Machine-learning estimates for known or invented materials (not calculations)

KCaP3O9 (space group No. 188) was studied in ML-DFT (r2SCAN), where its maximum longitudinal piezoelectric strain coefficient equals 1.4 pC/N. Within ML-r2SCAN+rVV10 and r2SCAN, HgGa2Te4 (space group I-4) is found to have a maximum longitudinal piezoelectric strain coefficient of 3.6 pC/N. Within ML-DFT (r2SCAN), Ca2P6O17 (space group P21) is found to have a maximum longitudinal piezoelectric strain coefficient of 6.2 pC/N. Within ML-r2SCAN+rVV10 and r2SCAN, Al3PS3 (space group No. 31) is found to have a maximum longitudinal piezoelectric strain coefficient of 3.3 pC/N.